# Properties predicted by machine learning for known or invented materials

ML-r2SCAN gives La2Mn2Ge (space group Immm) a resistivity × MFP, worst axis of 52 ×10⁻¹⁶ Ω m².

ML-r2SCAN predicts that hexagonal N₃ZnZr₄ (space group P6₃/mmc) has a resistivity × MFP, worst axis of 22.7 ×10⁻¹⁶ Ω m².

ML-r2SCAN predicts that Fe12IrIn3 (space group Pmmm) has a resistivity × MFP, worst axis of 16.9 ×10⁻¹⁶ Ω m².

ML-r2SCAN gives Pd4Cu5Zn (space group P4/mmm) a resistivity × MFP, worst axis of 15.8 ×10⁻¹⁶ Ω m².

ML-r2SCAN predicts that orthorhombic Ga₂NiY₈ (space group Immm) has a resistivity × MFP, worst axis of 42.6 ×10⁻¹⁶ Ω m².

ML-r2SCAN predicts that tetragonal In₇SiSr₂ (space group I4/m) has a resistivity × MFP, worst axis of 53 ×10⁻¹⁶ Ω m².

ML-r2SCAN gives V3W5Cu2 (space group P21/m) a resistivity × MFP, worst axis of 22.5 ×10⁻¹⁶ Ω m².

ML-r2SCAN predicts that Sr2Pt4Ga3P (space group P-4m2) has a resistivity × MFP, worst axis of 61 ×10⁻¹⁶ Ω m².

ML-r2SCAN+U gives tetragonal AlEuFe₂O₅ (space group P4/mmm) a resistivity × MFP, worst axis of 247 ×10⁻¹⁶ Ω m².

ML-r2SCAN gives trigonal Al₃Gd₁₀Sb₃ (space group P3̄) a resistivity × MFP, worst axis of 76 ×10⁻¹⁶ Ω m².

ML-r2SCAN predicts that rhombohedral Ge₂Mg₃ (space group R3̄) has a resistivity × MFP, worst axis of 58 ×10⁻¹⁶ Ω m².

ML-r2SCAN predicts that tetragonal Mg₄Rh₅Ta (space group P4/mmm) has a resistivity × MFP, worst axis of 24.9 ×10⁻¹⁶ Ω m².

ML-r2SCAN predicts that tetragonal AlCr₆Nb₆Te₂₆V (space group P4/mmm) has a resistivity × MFP, worst axis of 160 ×10⁻¹⁶ Ω m².

ML-r2SCAN+rVV10 predicts that monoclinic Ag₂CrRbSnTe₅ (space group P2₁/m) has a resistivity × MFP, worst axis of 452 ×10⁻¹⁶ Ω m².

ML-r2SCAN predicts that orthorhombic Ni₄Sn₄Y₃ (space group Immm) has a resistivity × MFP, worst axis of 25.7 ×10⁻¹⁶ Ω m².

ML-r2SCAN predicts that orthorhombic Mo₂NbRh (space group Pnma) has a resistivity × MFP, worst axis of 14.7 ×10⁻¹⁶ Ω m².

ML-r2SCAN predicts that orthorhombic Co₁₅Fe₅Zn₁₂ (space group Cmmm) has a resistivity × MFP, worst axis of 19.4 ×10⁻¹⁶ Ω m².

ML-r2SCAN+rVV10 gives tetragonal Ba₂Bi₁₅Ca₄GaIn₂ (space group I4mm) a resistivity × MFP, worst axis of 62 ×10⁻¹⁶ Ω m².

ML-r2SCAN gives trigonal Au₁₅Ba₂₀Ni₁₀Pd₆Pt₄ (space group P3̄m1) a resistivity × MFP, worst axis of 84 ×10⁻¹⁶ Ω m².

ML-r2SCAN predicts that Y2OsPtHf4 (space group Amm2) has a resistivity × MFP, worst axis of 30.7 ×10⁻¹⁶ Ω m².

ML-r2SCAN+U predicts that orthorhombic Cr₈F₂₄RhRu₃ (space group Cmm2) has a resistivity × MFP, worst axis of 456 ×10⁻¹⁶ Ω m².

ML-r2SCAN gives tetragonal MnNi₄Si₂ (space group P4₂/mnm) a resistivity × MFP, worst axis of 21.6 ×10⁻¹⁶ Ω m².

ML-r2SCAN+rVV10 predicts that orthorhombic ScTe₃U (space group Cmcm) has a resistivity × MFP, worst axis of 442 ×10⁻¹⁶ Ω m².

ML-r2SCAN predicts that Zr8Fe3Ag (space group P4/mmm) has a resistivity × MFP, worst axis of 43.6 ×10⁻¹⁶ Ω m².

ML-r2SCAN gives Ti8AgGa2 (space group C2/m) a resistivity × MFP, worst axis of 49.6 ×10⁻¹⁶ Ω m².

ML-r2SCAN gives MnCuP2 (space group P21/m) a resistivity × MFP, worst axis of 39.9 ×10⁻¹⁶ Ω m².

ML-r2SCAN gives orthorhombic Co₂Hf₂Rh (space group Immm) a resistivity × MFP, worst axis of 22.1 ×10⁻¹⁶ Ω m².

ML-r2SCAN predicts that hexagonal Bi₃Ti₂Zr₃ (space group P6₃/mcm) has a resistivity × MFP, worst axis of 31.1 ×10⁻¹⁶ Ω m².

ML-r2SCAN+rVV10 gives rhombohedral AsPr₂Si (space group R3̄m) a resistivity × MFP, worst axis of 31.1 ×10⁻¹⁶ Ω m².

ML-r2SCAN gives orthorhombic Co₂Ni₃ (space group Immm) a resistivity × MFP, worst axis of 8.5 ×10⁻¹⁶ Ω m².

ML-r2SCAN gives monoclinic Ge₂Pd₃Sr (space group C2/m) a resistivity × MFP, worst axis of 33.7 ×10⁻¹⁶ Ω m².

ML-r2SCAN gives hexagonal Ca₃Ga (space group P6₃/mmc) a resistivity × MFP, worst axis of 70 ×10⁻¹⁶ Ω m².